# A fitted model's guesses for real and hypothetical materials

| Formula | Space group | Case | Theory | Energy cost of swapping two nearby atoms [eV] |
|---|---|---|---|---|
| B2N4Sr3 | No. 221 | pair of Sr_B and B_Sr antisite defects, charge: 0 | ML-DFT (r2SCAN) | 5.49 |
| Li6UTe6 | R-3m | Li and U on each other's sites, charge: 0 | ML-DFT (r2SCAN) | 1.62 |
| LuO | No. 164 | pair of Lu_O and O_Lu antisite defects, charge: 0 | ML-r2SCAN+rVV10 | 8.55 |
| RhSbY | No. 62 | pair of Y_Rh and Rh_Y antisite defects, charge: 0 | ML-DFT (r2SCAN) | 3.39 |
| Nb4SiC2 | Cmcm | Si and Nb on each other's sites, charge: 0 | ML-DFT (r2SCAN) | 4.88 |
| Ca2Sc2FeAl3 | P4/mmm | Sc and Fe on each other's sites, charge: 0 | ML-DFT (r2SCAN) | 1.18 |
| BaO5Zn4 | No. 82 | pair of Zn_Ba and Ba_Zn antisite defects, charge: 0 | ML-DFT (r2SCAN) | 2.43 |
| Zn2P2Se7 | P-1 | Zn and P on each other's sites, charge: 0 | ML-DFT (r2SCAN) | 1.79 |
| Ga4O9Y2 | No. 55 | pair of Y_Ga and Ga_Y antisite defects, charge: 0 | ML-DFT (r2SCAN) | 1.79 |
| Ni5Si3 | C2/c | Si and Ni on each other's sites, charge: 0 | ML-DFT (r2SCAN) | 1.85 |
| Be6GeMg3O2Se9 | No. 145 | pair of O_Ge and Ge_O antisite defects, charge: 0 | ML-r2SCAN+rVV10 | 6.97 |
| In4LaMg5 | No. 123 | pair of La_Mg and Mg_La antisite defects, charge: 0 | ML-DFT (r2SCAN) | 1.03 |
| AsB6 | No. 166 | pair of B_As and As_B antisite defects, charge: 0 | ML-DFT (r2SCAN) | 2.70 |
| AsNiSe | No. 52 | pair of As_Ni and Ni_As antisite defects, charge: 0 | ML-r2SCAN+rVV10 | 2.72 |
| Cr2MgSe6Sn | No. 146 | pair of Sn_Cr and Cr_Sn antisite defects, charge: 0 | ML-r2SCAN+rVV10 | 0.80 |
| Li2Na2NbO12P3 | No. 146 | pair of Nb_P and P_Nb antisite defects, charge: 0 | ML-DFT (r2SCAN) | 2.03 |
| F8Sb2Sr | No. 12 | pair of Sr_Sb and Sb_Sr antisite defects, charge: 0 | ML-r2SCAN+rVV10 | 1.05 |
| Pt5InSn | P4/mmm | In and Pt on each other's sites, charge: 0 | ML-DFT (r2SCAN) | 1.46 |
| Li2S3Y | No. 2 | pair of S_Li and Li_S antisite defects, charge: 0 | ML-DFT (r2SCAN) | 2.98 |
| Ac2O6W | No. 31 | pair of Ac_W and W_Ac antisite defects, charge: 0 | ML-DFT (r2SCAN) | 3.65 |
| BaGeLi2S4 | No. 121 | pair of Li_Ba and Ba_Li antisite defects, charge: 0 | ML-DFT (r2SCAN) | 2.11 |
| NaO2V | No. 12 | V–Na exchange defect, charge: 0 | ML-r2SCAN+U | 2.36 |
| MnO7Ta2 | No. 205 | pair of Mn_Ta and Ta_Mn antisite defects, charge: 0 | ML-DFT (r2SCAN) | 1.59 |
| O24Ti9W2 | No. 5 | pair of W_Ti and Ti_W antisite defects, charge: 0 | ML-DFT (r2SCAN) | 0.32 |
| AuBa4 | No. 221 | pair of Au_Ba and Ba_Au antisite defects, charge: 0 | ML-DFT (r2SCAN) | 2.05 |
| Ag2MnRh | No. 225 | pair of Ag_Mn and Mn_Ag antisite defects, charge: 0 | ML-DFT (r2SCAN) | -0.05 |
| CeN4Zr3 | No. 221 | pair of Ce_Zr and Zr_Ce antisite defects, charge: 0 | ML-DFT (r2SCAN) | -0.17 |
| SiSn2 | No. 147 | pair of Sn_Si and Si_Sn antisite defects, charge: 0 | ML-DFT (r2SCAN) | 0.25 |
| MgRh2Al | P4/mmm | Rh and Al on each other's sites, charge: 0 | ML-DFT (r2SCAN) | 3.03 |
| Tl7Li36Te22 | Fm-3m | Li and Tl on each other's sites, charge: 0 | ML-r2SCAN+rVV10 | 0.47 |
| C4Hf3Mo | No. 166 | pair of C_Hf and Hf_C antisite defects, charge: 0 | ML-DFT (r2SCAN) | 12.57 |
| CsO2 | No. 12 | pair of O_Cs and Cs_O antisite defects, charge: 0 | ML-r2SCAN+U | 3.64 |